None of the values below was calculated or measured; each is a machine-learned estimate of what the named method would yield. Some random noise has been added.

The predicted vacancy-dopant cluster binding energy (amount by which the neutral cluster lies below all its isolated neutral parts) for the vacancy-dopant cluster Se3AlV in Si (Fd-3m), using ML-estimated HSE06, is 8.5 eV.
We report the ML-estimated r2SCAN+rVV10 work of adhesion (energy per area to part the interface into relaxed surfaces, leaving the impurity where the energy is lower) for Cu(001) in contact with SiC(11-20) (4H structure) across an interface containing 0.44 ML of S (remark: this method failed its lab check) as 1.4 J/m².
Our ML-estimated HSE06 estimate of the pair binding energy (energy of the isolated neutral defects minus that of the neutral pair) for a pair of adjacent defects in monolayer WSe2 comprising Br at a site normally held by Se and an added H atom on top of the layer is about 0.96 eV.
The ML-estimated HSE06 binding energy for one Sc atom in an interstitial position and the W_i defect side by side in zinc-blende InP (remark: all defects neutral) is 0.9 eV.
The pair binding energy for substitutional N on the O site with Cu substituting for In as its nearest neighbour in In2O3 (remark: all defects neutral), according to ML-estimated HSE06, is 0.94 eV.
Note on an overlayer of Ni(111) on SnO2(100) (rutile structure) with 6.6 atoms of Cl per square nanometre at the buried interface (remark: not checked against measurements): relaxed separation energy per unit area with ML-estimated r2SCAN is 0.2 J/m2.
For the H interstitial held at a monovacancy with one Be substituted in its first shell in silicon, ML-estimated HSE06 gives the trap binding energy (last interstitial only, all species neutral, positive if trapped) as 2.65 eV.
ML-estimated r2SCAN interfacial work of separation (both surfaces relaxed, impurity retained by the one that binds it more strongly) for K(110) on anti-CdI2-type Ta2C(01-11) with H at 1.83 monolayer coverage between them (remark: not checked against measurements): about 0.9 J/m2.
[ML-estimated HSE06] The binding energy (drop in energy from two distant neutral defects to one neutral pair) for an extra Cr atom between lattice sites as a nearest neighbour of B occupying one Ga site in zinc-blende GaP is 0.6 eV.
The ML-estimated HSE06 result for the pair binding energy (neutral charge states, negative if unbound) of Re at a site normally held by Si adjacent to substitutional Sr in Si is 2.6 eV.
For a system consisting of a defect pair in wurtzite ZnO with an extra Cr atom between lattice sites next to an extra vanadium atom between lattice sites, the ML-estimated HSE06 pair stabilization energy (energy saved by combining two neutral defects into a neutral complex) is about 2.3 eV.
Within ML-estimated r2SCAN+rVV10, the relaxed work of separation (impurity left on the energetically preferred surface) for the TiAl(101)/Pd-ended delafossite-type PdCoO2(0001) interface with 8.8e14 atoms/cm² of Cl (remark: this method has passed no lab check, and failed one on pairs that react) comes to about 1.4 J/m².
Q: What is the ML-estimated HSE06 total binding energy for the dopant-decorated vacancy Al2Se2V in silicon (remark: all defects neutral)? A: 7.6 eV.
What does ML-estimated r2SCAN give for the work of adhesion (energy per area to part the interface into relaxed surfaces, leaving the impurity where the energy is lower) of Au(111) on rock salt-type NbC(110) with 9.1e14 Ti atoms per square centimetre where the two meet (remark: not checked against measurements)? 3.6 J/m2.
This section concerns the Zr_i defect sitting between the ErSb film and the Si(110) surface (remark: an idealized interface), whose interfacial segregation energy in ML-estimated r2SCAN is -2.39 eV.
The interfacial segregation energy obtained with ML-estimated r2SCAN for Cr at an interstitial site located at the Si(110)/Cd (hcp) boundary (remark: an idealized interface) is -0.7 eV.
ML-estimated r2SCAN | the YSb/Ge(001) heterointerface hosting the Cr_i defect (remark: an idealized interface) | bulk-to-interface segregation energy | -1.2 eV
ML-estimated HSE06 | Zr substituting for Si next to an interstitial Cu atom in SiGe, ordered as zinc blende (the real alloy is random) | defect binding energy (pair and separate parts all uncharged, positive means bound) | 2.1 eV
